Estimates from a network trained on simulations for known or invented materials (not calculations)

Compound & Symmetry & System & Method & Remark & Result \\
\hline
ordered Sr$_2$Ge$_{0.5}$Si$_{0.5}$O$_4$ & F$\bar{4}$3m & (211) surface & ML-r²SCAN & - & ionization potential (IP) 4.05 eV \\
C$_2$Re$_3$Ti & P$\bar{6}$m2 & (0001) surface & ML-r²SCAN & - & surface energy σ 3.47 J m⁻² \\
In(101) on LiAlO2(100) (γ-LiAlO2 structure) & - & - & ML-r2SCAN+rVV10 with HSE06 band edges & - & E$_c$ − E$_F$ at the interface 2.12 eV \\
AgGe$_4$H$_3$N$_2$O & P2$_1$/c & - & ML-r2SCAN+rVV10 & - & valence-band hole effective mass 1.02 m₀ \\
amorphous La57Si39Sc4 oxide & - & - & ML-r²SCAN & a learned potential made the glass & ΔE$_{form}$ -3.46 eV atom⁻¹ \\
Al$_2$LiNi$_4$RhSc & Pmm2 & (102) surface & ML-r²SCAN & - & surface energy σ 1.88 J m⁻² \\
scandium disilicide & Cmmm & (131) surface & ML-r²SCAN & - & vacuum work function 4.09 eV \\
BaRaSr4O6 & P1 & - & ML-r²SCAN & - & rigidity modulus 44.0 GPa \\
CaSe$_4$SnSr$_2$ & P4/mmm & - & ML-HSE06 & - & estimated band gap 0.98 eV \\
Ca2Ta6InBi3As & I-43m & - & ML-r2SCAN+rVV10 & - & bulk modulus B 101 GPa \\
Ca$_{0.5}$Pb$_{0.5}$HfO$_3$/PbTiO$_3$, strained to Ba$_{0.5}$Ca$_{0.5}$ZrO$_3$ (001) & - & - & an ML model of a dielectric-dependent hybrid+SOC & this method failed a lab check & valence band step from the second layer to the first layer -0.15 eV \\
Si$_{0.61}$Na$_{0.18}$P$_{0.11}$B$_{0.1}$O$_{1.74}$ glass & - & - & ML-r²SCAN & a learned potential made the glass & ε(0) 4.66 \\
Pb3MgS4 & P4/mmm & - & ML-r²SCAN & - & heat of formation -0.83 eV atom⁻¹ \\
Ni2Be3F & R-3m & - & ML-PBEsol & - & room-temperature resistivity 15.3 μΩ-cm \\
Ta$_{0.48}$Hf$_{0.27}$Y$_{0.25}$O$_{2.12}$ glass & - & - & ML-r2SCAN+rVV10 & a learned potential made the glass & per-atom formation energy -3.43 eV atom⁻¹ \\
BiInO$_3$(010)/NdSe$_2$(100) junction & - & - & ML-r2SCAN+rVV10 with HSE06 band edges & 4f levels left out & valence band step from the substrate to the film -2.14 eV \\
Pt$_{0.06}$Ge$_{0.94}$ glass & - & - & ML-r2SCAN+rVV10 & a learned potential made the glass & per-atom formation energy 0.17 eV atom⁻¹ \\
Cl$_8$Fe$_6$I$_{15}$K$_9$Na$_2$ & Pmma & - & ML-r2SCAN+U+rVV10 & - & estimated band gap 2.33 eV \\
Pd2Pt2Zn3 & C2/m & - & ML-r²SCAN & - & estimated band gap 0.00 eV \\
O$_3$PtSr & P6$_3$mc & strontium antisite on the platinum site & ML-HSE06 & further charges may be stable & (0/-) thermodynamic transition level above the valence band edge 0.83 eV \\
InNSi$_3$ & Pm$\bar{3}$m & (In_Si + Si_In) defect complex, charge: 0 & ML-r²SCAN & - & antisite pair formation energy (nearby sites) 0.92 eV \\
V3Rh on CdS(000-1) & - & - & ML-r2SCAN with HSE06 band edges & this method failed a lab check & E$_c$ − E$_F$ at the interface 0.41 eV \\
amorphous SiO$_2$–HfO$_2$ dielectric stack incorporating a layer of Ac–Ce–O with cation fractions of 75% Ac and 25% Ce & - & - & ML-r²SCAN & a learned potential made the glass; this method failed a lab check; the HfO2 is largely crystalline & gate threshold voltage shift -0.563 V \\
amorphous Sn81Zr8B7Ca4 oxynitride with 75% N & - & - & ML-r2SCAN+rVV10 & a learned potential made the glass & mass density 6.00 g/cc \\